Predictions of a model fitted to DFT:

InCsAs (Imm2)
functional: ML-HSE06
estimated band gap E_g: 0.70 eV